Machine-learning estimates for real and hypothetical materials (not calculations).

Calculations on Hf6Mn3Fe6Si5 in C2/m with ML-r2SCAN yield a bulk resistivity at room temperature of 111 μΩ·cm.
Calculations on Li6NiZrY in R3m, no. 160 with ML-r2SCAN yield a bulk resistivity at room temperature of 55 μΩ·cm.
Calculations on ZnSb2 in I4_1/amd, no. 141 with ML-PBEsol with spin–orbit coupling yield a bulk resistivity at room temperature of 38 μΩ·cm.
With ML-r2SCAN, we obtain for CuLa3N in Pnma, no. 62 a bulk resistivity at room temperature of 152 μΩ·cm.
Calculations on Cu2ZnGe in Cmcm, no. 63 with ML-PBEsol yield a bulk resistivity at room temperature of 11 μΩ·cm.
Calculations on HfUC2 in C2/m, no. 12 with ML-r2SCAN yield a bulk resistivity at room temperature of 45 μΩ·cm.
Calculations on Ru5V2Si in Pbam, no. 55 with ML-r2SCAN yield a bulk resistivity at room temperature of 53 μΩ·cm.
Calculations on Rh7Sn3In6Y9Sr3 in P4/mmm, no. 123 with ML-r2SCAN yield a bulk resistivity at room temperature of 69 μΩ·cm.
Calculations on BiSn2Ba5 in I4/mcm, no. 140 with ML-r2SCAN yield a bulk resistivity at room temperature of 170 μΩ·cm.
With ML-PBEsol with spin–orbit coupling, we obtain for BePtLa in P-62m, no. 189 a bulk resistivity at room temperature of 69 μΩ·cm.
With ML-r2SCAN, we obtain for Zr4Sr2Ba2Si8C3 in I-4m2, no. 119 a bulk resistivity at room temperature of 78 μΩ·cm.
Calculations on HfSc2N6 in P6/mmm, no. 191 with ML-r2SCAN yield a bulk resistivity at room temperature of 40 μΩ·cm.
Calculations on ZnTi7 in I4/mmm, no. 139 with ML-r2SCAN yield a bulk resistivity at room temperature of 125 μΩ·cm.
Calculations on ZnSrLi2 in R3m, no. 160 with ML-r2SCAN yield a bulk resistivity at room temperature of 21 μΩ·cm.
With ML-r2SCAN, we obtain for ZnIr6 in I4/mmm, no. 139 a bulk resistivity at room temperature of 20 μΩ·cm.
Calculations on DyHo9Si3Ag12Sn12 in R-3m with ML-r2SCAN yield a bulk resistivity at room temperature of 47 μΩ·cm.
Calculations on Ag5Ru2La4 in P2/m, no. 10 with ML-r2SCAN yield a bulk resistivity at room temperature of 63 μΩ·cm.
Calculations on Hf8AlGeBi2C4 in R3m with ML-r2SCAN yield a bulk resistivity at room temperature of 22 μΩ·cm.
Calculations on AcCdSbPt3 in R-3m, no. 166 with ML-PBEsol with spin–orbit coupling yield a bulk resistivity at room temperature of 37 μΩ·cm.
With ML-r2SCAN, we obtain for AuNi2HfMg2 in P-6m2, no. 187 a bulk resistivity at room temperature of 18 μΩ·cm.
Calculations on BeZr2BN in P-6m2, no. 187 with ML-r2SCAN yield a bulk resistivity at room temperature of 16 μΩ·cm.
Calculations on TaScPd in P-62m, no. 189 with ML-PBEsol with spin–orbit coupling yield a bulk resistivity at room temperature of 99 μΩ·cm.
Calculations on Ir2NbTi in P4/mmm with ML-PBEsol with spin–orbit coupling yield a bulk resistivity at room temperature of 18 μΩ·cm.
With ML-PBEsol with spin–orbit coupling, we obtain for RuAl32Ta7Ca in I-42m, no. 121 a bulk resistivity at room temperature of 59 μΩ·cm.